amorphous Si–Se–S (12 at.% Si, 40 at.% Se and 48 at.% S) / ML-r²SCAN+rVV10 (remark: a learned potential made the glass) / volumetric mass density: 2.86 g/cc
Eu6Ta12Pt5Rh10 (P4/mmm), (100) surface / ML-DFT (r2SCAN) / γ_surf: 1.80 J/m2
monoclinic LaMg2Ag5SnAu5 (Cm) / ML-DFT (r2SCAN) / ωp: 4.29 eV
BaxCa1−xTiO3 (x = 0.5)/SrxCa1−xSnO3 (x = 0.5) interface, strained to PbTiO3 (001) / an ML model of a dielectric-dependent hybrid + spin-orbit coupling (remark: this method failed a lab check) / valence band offset (first layer relative to the second layer): 0.99 eV
amorphous Si–As–S (23 at.% Si, 13 at.% As and 64 at.% S) / ML-r²SCAN+D3 (remark: a learned potential made the glass) / formation energy per atom: -0.46 eV per atom
hexagonal GaS(0001)/cubic BaS(100) heterointerface / ML-r²SCAN+rVV10 with HSE06 band edges / valence band offset (film relative to the substrate): -0.91 eV
cubic LaZn(100)/rhombohedral SnSb2Te4(0001) contact / ML-r²SCAN+rVV10 with HSE06 band edges (remark: this method failed a lab check) / Schottky barrier Φn: -0.08 eV
MoIr3 on β-Ga2O3(100) / ML-DFT (r2SCAN) / specific interface energy γi: 2.73 J/m2
ZrAg on AlGaN2(000-1) / ML-r²SCAN with HSE06 band edges (remark: this method failed a lab check) / Schottky barrier Φn: 1.67 eV
Sc3In contact to diamond(001) / ML-r²SCAN with HSE06 band edges (remark: this method failed a lab check) / Schottky barrier Φn: 3.93 eV
amorphous Mg0.54Sc0.39Si0.07Ox / ML-DFT (r2SCAN) (remark: a learned potential made the glass) / formation energy per atom: -3.15 eV per atom
Hf (P63/mmc), Hf migration by the interstitial mechanism, path: the easiest / ML-r²SCAN on a learned potential's paths / migration barrier: 0.35 eV
monoclinic PtSO3 (C2/m), interstitial lithium (Li_i) / ML-hybrid DFT (HSE06) (remark: further charges may be stable) / E(+/0) - E_VBM: 1.79 eV
orthorhombic Ca2CuO3 (Immm) / ML-PBEsol+U / electronic contribution to the dielectric constant: 6.18
GdAg3Se3 (R-3), (2-1-16) surface, from the bulk band edges / ML-hybrid DFT (HSE06) / ionization potential: 5.63 eV
NbO contact to InGaP2(001) / ML-r²SCAN with HSE06 band edges (remark: this method failed a lab check) / Schottky barrier Φn: 0.87 eV